amorphous Hf73Cr27 oxide by ML-r2SCAN with HSE06's shift (remark: a learned potential made the glass; this method failed a lab check) -> predicted Tauc gap 3.86 eV
amorphous Hf60Al26Ta14 oxide by ML-r2SCAN with HSE06's shift (remark: a learned potential made the glass; this method failed a lab check) -> predicted Tauc gap 5.09 eV
amorphous Sn61Ga23W16 oxide by ML-r2SCAN with HSE06's shift (remark: a learned potential made the glass; this method failed a lab check) -> predicted Tauc gap 3.28 eV
amorphous (In2O3)0.404(SiO2)0.397(BaO)0.132(Ga2O3)0.066 by ML-r2SCAN with HSE06's shift (remark: a learned potential made the glass; this method failed a lab check) -> predicted Tauc gap 3.16 eV
amorphous GeO2–BaO (86 mol% GeO2, 14 mol% BaO) by ML-r2SCAN with HSE06's shift (remark: a learned potential made the glass; this method failed a lab check) -> predicted Tauc gap 4.47 eV
amorphous Al47Mo47P6 oxide by ML-r2SCAN with HSE06's shift (remark: a learned potential made the glass; this method failed a lab check) -> predicted Tauc gap 4.20 eV
amorphous Al0.5Hf0.5O1.05N0.47 by ML-r2SCAN with HSE06's shift (remark: a learned potential made the glass; this method failed a lab check) -> predicted Tauc gap 4.01 eV
amorphous Si72Ge22Sn6 oxide by ML-r2SCAN with HSE06's shift (remark: a learned potential made the glass; this method failed a lab check) -> predicted Tauc gap 5.51 eV
amorphous Ge20Si8S72 (at.%) by ML-r2SCAN with HSE06's shift (remark: a learned potential made the glass; this method failed a lab check) -> predicted Tauc gap 2.43 eV
amorphous Al23Sb7Se14S56 (at.%) by ML-r2SCAN with HSE06's shift (remark: a learned potential made the glass; this method failed a lab check) -> predicted Tauc gap 2.01 eV
amorphous Ge33As24Se31S12 by ML-r2SCAN with HSE06's shift (remark: a learned potential made the glass; this method failed a lab check) -> predicted Tauc gap 1.09 eV
amorphous Si68K23Mg9 oxide by ML-r2SCAN with HSE06's shift (remark: a learned potential made the glass; this method failed a lab check) -> predicted Tauc gap 6.25 eV
amorphous Y58Te14S28 (at.%) by ML-r2SCAN with HSE06's shift (remark: a learned potential made the glass; this method failed a lab check) -> predicted Tauc gap 2.56 eV
amorphous HfO2–SrO (97 mol% HfO2, 3 mol% SrO) by ML-r2SCAN with HSE06's shift (remark: a learned potential made the glass; this method failed a lab check) -> predicted Tauc gap 5.47 eV
amorphous Hf oxynitride with 56% N by ML-r2SCAN with HSE06's shift (remark: a learned potential made the glass; this method failed a lab check) -> predicted Tauc gap 3.10 eV
amorphous Zr30Ge43Te27 (at.%) by ML-r2SCAN with HSE06's shift (remark: a learned potential made the glass; this method failed a lab check) -> predicted Tauc gap 1.45 eV